At the ML-r2SCAN level, TaSiAs (P4/nmm) shows a ρ$_{0λ}$ product of 31.0 ×10⁻¹⁶ Ω m². According to ML-r2SCAN, GaVIn$_2$N (P4/mmm) has a ρ$_{0λ}$ product of 20.1 ×10⁻¹⁶ Ω m².